{"formula": "ZrO2 with a HfMo overlayer, with 7 O/nm² at the interface", "xc": "ML-DFT-r2SCAN", "remark": "a learned potential made the glass; this method failed a lab check", "effective workfunction Φ_eff [eV]": 3.68}
{"formula": "Ba6CeO8", "sg": "Fm-3m", "case": "barium hopping between interstitial positions, ion charge: 1, path: the easiest", "xc": "ML-r2SCAN on a learned potential's paths", "activation barrier for hopping [eV]": 1.40}
{"formula": "BaSnSb2S6", "sg": "P-1", "case": "(1 -1 1) surface", "xc": "ML-DFT-PBEsol", "surface energy [J m⁻²]": 0.26}
{"formula": "TiN(100)/ScF3(110) interface", "xc": "ML-r2SCAN+rVV10 with HSE06 band edges", "remark": "this method failed a lab check", "n-SBH [eV]": 1.34}
{"formula": "MgCoNiSn", "sg": "F-43m", "case": "(1 0 0) surface", "xc": "ML-DFT-r2SCAN", "work function [eV]": 4.08}
{"formula": "La3PtGe2", "sg": "P-3m1", "xc": "ML-DFT-r2SCAN", "G-modulus [GPa]": 25.4}
{"formula": "ScN(100)/Au(110), fit 3", "xc": "ML-r2SCAN+rVV10", "remark": "this method failed a lab check", "ideal work of separation [J m⁻²]": 1.48}
{"formula": "Rb2S(110)/trigonal SiO2(10-10) heterojunction", "xc": "ML-r2SCAN+rVV10 with HSE06 band edges", "valence band discontinuity ΔEv (positive if higher in the film) [eV]": 3.75}
{"formula": "a-Ge63Sb18Te19", "xc": "ML-r2SCAN with HSE06's shift", "remark": "a learned potential made the glass; this method failed a lab check", "predicted optical band gap Eg from the Tauc plot [eV]": 0.28}
{"formula": "GeTa2Te6", "sg": "Cc", "xc": "ML-DFT-HSE06", "high-frequency dielectric constant ε∞": 17.1}
{"formula": "ML Bi2Se3 in contact with Pd(111)", "xc": "ML-r2SCAN+rVV10 with HSE06 band edges", "remark": "this method failed a lab check", "n-SBH [eV]": -0.49}
{"formula": "BiInS3", "sg": "Pnma", "case": "hydrogen interstitial", "xc": "ML-DD-RSH-CAM", "remark": "further charges may be stable", "E(+/0) - E_VBM [eV]": 2.21}
{"formula": "monolayer BiOCl on Pb(111)", "xc": "ML-r2SCAN+rVV10 with HSE06 band edges", "remark": "this method failed a lab check", "n-SBH [eV]": -0.34}
{"formula": "Mn2W2O11", "sg": "P1", "xc": "ML-DFT-r2SCAN", "electronic dielectric permittivity εel (r2SCAN meta-GGA)": 5.14}
{"formula": "Ga9Ir2RhAu3", "sg": "P4mm", "xc": "ML-DFT-r2SCAN", "heat of formation [eV atom⁻¹]": -0.34}
{"formula": "amorphous 82SiO2–14HfO2–4SrO (mol%)", "xc": "ML-DFT-r2SCAN", "remark": "a learned potential made the glass", "static relative permittivity εr": 5.30}